formula	space group	functional	elastic tensor component C44 [GPa]
Ni4Mg3	#139	ML-r²SCAN	86.8
Ti2VIr3	#123	ML-r²SCAN	111.8
TaGeN2	R-3m	ML-r²SCAN	48.3
Li5Pr4Si4O16F	#82	ML-r²SCAN	54.7
LaCu3	R-3m	ML-r²SCAN	22.0
Sc4Ir2PtCr	#198	ML-r²SCAN	69.7
Sc6Cu5Ge	#65	ML-r²SCAN	54.7
SrY2GeO6	#1	ML-r²SCAN	51.4